ML-r2SCAN+rVV10 gives the (01-12) surface of rhombohedral SrSnF6 (space group R-3m) an ionization potential (IP) of 9.71 eV.
ML-r2SCAN+rVV10 predicts that the (11-20) surface of Rb3SbS3Se (space group R3m) has an ionization potential (IP) of 4.21 eV.
ML-r²SCAN gives the (0001) surface of trigonal K8Sb2Se (space group P3m1) an ionization potential (IP) of 2.17 eV.
ML-r2SCAN+rVV10 predicts that the (023) surface of orthorhombic CaSn2O5 (space group Cmcm) has an ionization potential (IP) of 6.13 eV.
ML-r²SCAN predicts that the (0001) surface of Ba3CaGe2O6 (space group P-3m1) has an ionization potential (IP) of 3.10 eV.
ML-r²SCAN gives the (102) surface of CsCN2H (space group Pbcm) an ionization potential (IP) of 4.68 eV.
ML-r²SCAN gives the (11-1) surface of triclinic LiAc4PtO8 (space group P1) an ionization potential (IP) of 3.83 eV.
ML-r²SCAN predicts that the (10-14) surface of Sr2BiTaO6 (space group R-3) has an ionization potential (IP) of 5.52 eV.
ML-r2SCAN+rVV10 gives the (100) surface of La5ThW2O13I5 (space group P-1) an ionization potential (IP) of 6.45 eV.
ML-r²SCAN gives the (0001) surface of trigonal Rb2Y4Si3O13 (space group P-31m) an ionization potential (IP) of 4.78 eV.
ML-r²SCAN predicts that the (10-2) surface of monoclinic K2GdScS4 (space group P2/m) has an ionization potential (IP) of 4.70 eV.
ML-r²SCAN predicts that the (100) surface of orthorhombic MgAl2SiAs4 (space group P2_12_12_1) has an ionization potential (IP) of 5.38 eV.
ML-r2SCAN+rVV10 gives the (10-14) surface of rhombohedral Cu2MgCr4S8 (space group R-3m) an ionization potential (IP) of 5.22 eV.
ML-r²SCAN predicts that the (101) surface of K5PS (space group P4/mmm) has an ionization potential (IP) of 1.76 eV.
ML-r²SCAN predicts that the (110) surface of Ba2CaTeO6 (space group Fm-3m) has an ionization potential (IP) of 5.43 eV.
ML-r2SCAN+rVV10 predicts that the (010) surface of orthorhombic CuCaO2 (space group Pca2_1) has an ionization potential (IP) of 4.31 eV.
ML-r²SCAN gives the (11-1) surface of Pt2GeP6 (space group P21/c) an ionization potential (IP) of 5.33 eV.
ML-r²SCAN gives the (0001) surface of rhombohedral Gd2H4Se (space group R-3m) an ionization potential (IP) of 5.64 eV.
ML-r²SCAN predicts that the (100) surface of cubic Ti3Sn24RuO32 (space group F-43m) has an ionization potential (IP) of 4.34 eV.
ML-r2SCAN+U gives the (01-18) surface of rhombohedral Li2FeNiB2CO9 (space group R3m) an ionization potential (IP) of 5.83 eV.
ML-r2SCAN+rVV10 gives the (2-1-16) surface of rhombohedral potassium trichlorocadmate (space group R-3) an ionization potential (IP) of 7.09 eV.
ML-r2SCAN+rVV10 gives the (3-2-12) surface of MgTiO3 (space group R-3) an ionization potential (IP) of 7.13 eV.
ML-r2SCAN+rVV10 predicts that the (10-14) surface of rhombohedral Ba2SeS (space group R-3m) has an ionization potential (IP) of 4.43 eV.
ML-r2SCAN+U gives the (101) surface of monoclinic Co2Mn4O11 (space group C2/c) an ionization potential (IP) of 6.80 eV.